Estimates for ideal, clean interfaces

With ML-predicted r2SCAN+rVV10, we obtain for CaSb2O6(10-12)/AlGa3N4(010) [wurtzite (11-20)] a work of separation of 1.63 J/m².
Calculations on NdHg(110)/RuAl(111) with ML-predicted r2SCAN+rVV10 yield a work of separation of 3.67 J/m².
With ML-predicted r2SCAN+rVV10, we obtain for Hf2Ge(101)/TaN(10-10) (P-6m2) a work of separation of 2.34 J/m².
With ML-predicted r2SCAN+rVV10, we obtain for P6/mmm ThIr5(10-10) on Fm-3m PrH2(111) a work of separation of 3.42 J/m².
With ML-predicted r2SCAN+rVV10, we obtain for P63/mmc AlTi4N3(0001) on F-43m BN(110) (remark: this method failed a lab check: work of separation) a work of separation of 3.99 J/m².
With ML-predicted r2SCAN+rVV10, we obtain for an Al(111)/LiF(110) (rock salt structure) stack (remark: this method failed a lab check: a work of adhesion's change between two substrates) a work of separation of 0.48 J/m².
Calculations on KMgF3(100)/As2S3(010) with ML-predicted r2SCAN+rVV10 yield a work of separation of 0.24 J/m².
Calculations on NiAl(110)/PtSn2(111) with ML-predicted r2SCAN+rVV10 yield a work of separation of 1.68 J/m².
With ML-predicted r2SCAN+rVV10, we obtain for hexagonal Co(10-10)/BaGeO3(001) (remark: this method failed a lab check: work of separation) a work of separation of 0.75 J/m².
With ML-predicted r2SCAN+rVV10, we obtain for ScRh3(110)/HfRu(111) a work of separation of 5.03 J/m².
With ML-predicted r2SCAN+rVV10, we obtain for Mo(110)/ZnSiAs2(101) (remark: this method failed a lab check: work of separation) a work of separation of 2.31 J/m².
Calculations on ScSi(111)/TbHg(100) with ML-predicted r2SCAN+rVV10 yield a work of separation of 2.37 J/m².
Calculations on Rb2PtC2(11-20)/NaAlF4(010) with ML-predicted r2SCAN+rVV10 yield a work of separation of 0.43 J/m².
With ML-predicted r2SCAN+rVV10, we obtain for RuB2(001)/trigonal SiO2(10-10) (remark: this method failed a lab check: work of separation) a work of separation of 2.28 J/m².
With ML-predicted r2SCAN+rVV10, we obtain for Cu(100)/Cu3Au(111) a work of separation of 3.12 J/m².
With ML-predicted r2SCAN+rVV10, we obtain for Pd2B(010)/InF3(01-12) (remark: this method failed a lab check: work of separation) a work of separation of 0.99 J/m².
With ML-predicted r2SCAN+rVV10, we obtain for TmAu(110)/ZrSi2(010) a work of separation of 2.99 J/m².
Calculations on Pt(111)/MgV2O6(001) with ML-predicted r2SCAN+rVV10 (remark: this method failed a lab check: work of separation) yield a work of separation of 0.98 J/m².
With ML-predicted r2SCAN+rVV10, we obtain for CaB2O4(001)/hexagonal ZnS(10-10) [4H polytype] a work of separation of 0.41 J/m².
With ML-predicted r2SCAN+rVV10, we obtain for BiOI(001)/NaErS2(10-14) a work of separation of 0.34 J/m².
With ML-predicted r2SCAN+rVV10, we obtain for Pd3Sn(100)/TmAu(100) a work of separation of 3.97 J/m².
With ML-predicted r2SCAN+rVV10, we obtain for I4/m Hf5Te4(110) on P-6m2 GaSe(0001) (remark: this method failed a lab check: work of separation) a work of separation of 0.38 J/m².
Calculations on R-3c Zr3O(0001) on P6/mmm SrAg5(0001) with ML-predicted r2SCAN+rVV10 yield a work of separation of 2.97 J/m².
With ML-predicted r2SCAN+rVV10, we obtain for a Sn(100)/CeO2(110) (fluorite structure) stack (remark: this method failed a lab check: a work of adhesion's change between two substrates) a work of separation of 1.03 J/m².